Estimated by a model fitted to DFT

estimated HSE06 gives interstitial Cr next to interstitial O in monoclinic HfO2 (space group P21/c) a binding energy for all-neutral constituents of 3.24 eV.